Surrogate-model predictions

| Crystal | Symmetry | Case | Theory | Result |
|---|---|---|---|---|
| ZrO2 | P21/c | migration of interstitial palladium, monoclinic, charge +3 | ML-predicted r2SCAN | activation energy for migration 3.28 eV |
| Si2N2O | - | W on interstitial sites in charge state 0, orthorhombic | estimated r2SCAN | migration barrier 1.01 eV |
| Sc2O3 | - | diffusing Cu interstitials carrying total charge +1, bixbyite | ML-estimated r2SCAN | activation energy for migration 1.07 eV |
| zinc-blende ZnSe | - | Ge_Zn–V_Zn pair, q = -2 | ML-estimated HSE06 | rate-limiting migration barrier 1.68 eV |
| Al2O3 | - | Te(O) diffusing via V(O) with charge 0, corundum | ML-r2SCAN | energy barrier for diffusion (excluding formation) 4.83 eV |
| rutile SnO2 | - | interstitial N atom, q = -3 | ML-estimated HSE06 | diffusion barrier 1.42 eV |
| SnO | P4/nmm | +2 state of C in interstitial configuration, tetragonal | surrogate HSE06 | hopping barrier for long-range diffusion 1.14 eV |
| wurtzite BeO | - | 0 state of Ta on interstitial sites | surrogate r2SCAN | energy barrier for diffusion (excluding formation) 1.75 eV |
| SiC | P63mc | N migration by the vacancy mechanism, 4H, on C's site, paired with a vacancy of C, charge 0 | estimated HSE06 | activation energy for migration 4.08 eV |
| InGaZnO4 | P2/m | interstitial calcium diffusion, ordered crystalline, charge +2 | ML-r2SCAN | diffusion barrier 1.17 eV |
| La2O3 | P-3m1 | interstitial Br diffusion, hexagonal, charge -1 | surrogate r2SCAN | migration enthalpy 0.92 eV |
| LiTaO3 | R3c | N on interstitial sites, q = +1, rhombohedral | ML-estimated r2SCAN | rate-limiting migration barrier 1.19 eV |
| BAs | - | vacancy-mediated Ag_B (V_B partner) with charge +1, zinc-blende | surrogate r2SCAN | migration energy 3.4 eV |
| GeO2 | P42/mnm | interstitial N diffusion, rutile, charge 0 | surrogate r2SCAN | migration barrier 1.26 eV |
| CdTe | - | interstitial P atoms, q = +3, zinc-blende | estimated r2SCAN | migration barrier 1.02 eV |
| In2O3 | Ia-3 | migration of interstitial Sn, bixbyite, charge 0 | ML-r2SCAN | migration barrier 1.24 eV |
| GaSb | F-43m | interstitial cobalt diffusion, zinc-blende, charge +1 | ML-predicted r2SCAN | migration barrier 0.51 eV |
| Si | Fd-3m | vacancy-mediated W diffusion, diamond-cubic, on Si's site, paired with a vacancy of Si, charge 0 | ML-estimated HSE06 | kinetic barrier to long-range diffusion 2.41 eV |
| Ga2O3 | C2/m | molybdenum migration by the interstitial mechanism, β-phase, charge +6 | surrogate HSE06 | migration barrier 2.02 eV |
| ZnS | F-43m | Ge_Zn–V_Zn pair with charge -2, zinc-blende | estimated r2SCAN | long-range migration barrier 1.73 eV |
| SiO2 | - | P interstitial carrying total charge +5, α-quartz | estimated HSE06 | activation energy for migration 1.94 eV |
| Ge | Fd-3m | +2 state of Ta_i, diamond-cubic | estimated r2SCAN | long-range migration barrier 1.85 eV |
| Si3N4 | P63/m | vanadium migration by the interstitial mechanism, β-phase, charge +3 | ML-r2SCAN | migration barrier 0.74 eV |
| YF3 | - | Cu_int^+2, orthorhombic | ML-predicted r2SCAN | energy barrier for diffusion (excluding formation) 1.65 eV |